Estimates from a network trained on simulations for materials that may not exist (not simulated directly)

With ML-r²SCAN+rVV10, we obtain for amorphous titanium germanium yttrium oxide (Ge/(Ti+Ge+Y) = 0.34, Y/(Ti+Ge+Y) = 0.18) (remark: a learned potential made the glass) a formation energy per atom of -2.9 eV atom⁻¹.

Calculations on a-Ge-S-As (35 at.% S and 28 at.% As, balance Ge) with ML-r²SCAN+rVV10 (remark: a learned potential made the glass) yield a formation energy per atom of -0.1 eV atom⁻¹.

With ML-r²SCAN, we obtain for a-Ni-Mg-Te (37 at.% Mg and 13 at.% Te, balance Ni) (remark: a learned potential made the glass) a formation energy per atom of -0.2 eV atom⁻¹.

Calculations on a-SiYBON (26.69 at.% Si, 12.35 at.% Y, 0.8 at.% B, 34.29 at.% O and 25.87 at.% N) with ML-r²SCAN+rVV10 (remark: a learned potential made the glass) yield a formation energy per atom of -2.4 eV atom⁻¹.

Calculations on amorphous Fe-Sr-B alloy (13 at.% Sr and 7 at.% B, balance Fe) with ML-r²SCAN (remark: a learned potential made the glass) yield a formation energy per atom of 0.2 eV atom⁻¹.

With ML-r²SCAN+rVV10, we obtain for amorphous gallium zirconium indium oxide (Ga0.47Zr0.4In0.13O1.7) (remark: a learned potential made the glass) a formation energy per atom of -2.7 eV atom⁻¹.

With ML-r²SCAN+rVV10, we obtain for amorphous Ni79B21 oxide (remark: a learned potential made the glass) a formation energy per atom of -1.7 eV atom⁻¹.

Calculations on amorphous silicon lanthanum aluminum gallium oxide (Si0.74La0.13Al0.08Ga0.05O1.87) with ML-r²SCAN+rVV10 (remark: a learned potential made the glass) yield a formation energy per atom of -3.1 eV atom⁻¹.